Machine-learning estimates, not calculations

[surrogate hybrid DFT (HSE06)] wurtzite AlN (P63mc, #186), Zr-on-Al substitution complexed with interstitial Cr (remark: shallow levels aren't counted): transition level below conduction band (0/-1) = 0.63 eV
[ML-estimated hybrid DFT (HSE06)] wurtzite GaN (P63mc, #186), As-on-N substitution complexed with interstitial C: binding energy (positive if they attract) (As_N(0) + C_i(+1) → As_N–C_i(+1)) = 0.37 eV
[ML-predicted hybrid DFT (HSE06)] tetragonal GeO2, vacancy on the Ge sublattice complexed with interstitial Li: binding energy (positive if they attract) (v_Ge(-1) + Li_i(+1) → v_Ge–Li_i(0)) = 2.15 eV
[ML-estimated hybrid DFT (HSE06)] 4H-CSi (P63mc, #186), Ti-on-Si substitution complexed with a C self-interstitial: binding energy (positive if they attract) (between neutral defects) = 1.17 eV
[surrogate hybrid DFT (HSE06)] monoclinic HfO2, Al-on-Hf substitution complexed with an O self-interstitial: binding energy (positive if they attract) (Al_Hf(-1) + O_i(+1) → Al_Hf–O_i(0)) = 1.2 eV
[ML-estimated hybrid DFT (HSE06)] diamond cubic Si (Fd-3m), Mg on Si's site next to interstitial H: binding energy (positive if they attract) (Mg_Si(-2) + H_i(+1) → Mg_Si–H_i(-1)) = 1.76 eV
[ML-hybrid DFT (HSE06)] α-Al2O3, W-on-Al substitution complexed with interstitial Be: binding energy (positive if they attract) (W_Al(0) + Be_i(+1) → W_Al–Be_i(+1)) = 1.92 eV
[surrogate hybrid DFT (HSE06)] rock-salt MgO, vacancy on the Mg sublattice complexed with a vacancy on the O sublattice: binding energy (positive if they attract) (v_Mg(-1) + v_O(+2) → v_Mg–v_O(+1)) = 1.86 eV
[ML-estimated DFT (r2SCAN)] zinc-blende SeZn, P interstitial migration, q=-1: migration barrier = 0.8 eV
[ML-predicted hybrid DFT (HSE06)] HfO4Zr (Pc, #7), Ca-on-Hf substitution complexed with interstitial H, compositionally ordered alloy: binding energy (positive if they attract) (Fermi level at mid-gap) = 0.59 eV
[estimated DFT (r2SCAN)] zinc-blende SZn, Si interstitial migration, q=0: migration barrier = 0.8 eV
[surrogate hybrid DFT (HSE06)] wurtzite OZn, As-on-Zn substitution complexed with a Cd-on-Zn substitution: binding energy (positive if they attract) (As_Zn(+2) + Cd_Zn(0) → As_Zn–Cd_Zn(+2)) = 0.19 eV
[ML-predicted hybrid DFT (HSE06)] HfO4Si (I41/amd, #141), La-on-Si substitution complexed with a vacancy on the Hf sublattice (remark: shallow levels aren't counted): transition level above valence band (-4/-5) = 3.37 eV
[ML-predicted hybrid DFT (HSE06)] 2H-MoS2, Al-on-Mo substitution complexed with a F-on-S substitution: binding energy (positive if they attract) (between neutral defects) = 1.86 eV
[estimated hybrid DFT (HSE06)] bixbyite In2O3, B-on-In substitution complexed with a Ga-on-O substitution: binding energy (positive if they attract) (B_In(0) + Ga_O(+3) → B_In–Ga_O(+3)) = 2.14 eV
[ML-predicted hybrid DFT (HSE06)] cubic O3Sc2, Zn-on-Sc substitution complexed with interstitial H: binding energy (positive if they attract) (Zn_Sc(-1) + H_i(-1) → Zn_Sc–H_i(-2)) = -0.05 eV